Note: every value here is a machine-learned estimate of the named method's result; none was calculated or measured. Some random noise has been added.

For HfGe on Si(001) with the Na_i defect at the interface (remark: an idealized interface), ML-estimated r2SCAN gives the dopant segregation energy (positive if the dopant prefers the semiconductor interior to every interface site) as about -2.0 eV.
Q: What is the ML-estimated r2SCAN segregation energy (dopant energy at the best interface site minus that inside the semiconductor) for an interface between NbIr3 and Ge(110) containing a single Fe interstitial (remark: an idealized interface)? A: about -2.3 eV.
The table lists the ML-estimated r2SCAN segregation energy (best interface site versus semiconductor bulk, negative values favour pile-up) for the Sc5Si3/SiGe(001) heterointerface hosting an interstitial C atom (remark: an idealized interface) as -3.1 eV.
Estimated segregation energy (minimum dopant energy over interface sites minus its energy within the semiconductor) for the TaAl3/Si(001) interface with an interstitial Ag atom (remark: an idealized interface) (ML-estimated r2SCAN): -0.90 eV.
System: substitutional As on the Si site at the SiGe(001) face beneath a layer of amorphous Hf0.7Al0.3O1.59N0.18 (remark: an idealized interface; a learned potential made the glass); functional: ML-estimated r2SCAN; segregation energy (final minus initial energy as the dopant leaves the semiconductor interior for the best interface site): -0.13 eV.
The ML-estimated r2SCAN value of the interfacial segregation energy for one Au atom in an interstitial position at the Si(001) face beneath a layer of amorphous Y0.8Al0.2O1.5 (remark: an idealized interface; a learned potential made the glass) is about -2.2 eV.
ML-estimated r2SCAN solute segregation energy (energy with the dopant at its preferred interface site less that with it in the semiconductor) for an interstitial Zn atom at the interface of Si(001) with an overlayer of RhSi (remark: an idealized interface): about -2.3 eV.
The ML-estimated r2SCAN bulk-to-interface segregation energy for a single P atom replacing Si at an interface site in the RhSn (relaxed from COD 1538742)/Si(111) stack (remark: an idealized interface) is about -0.9 eV.
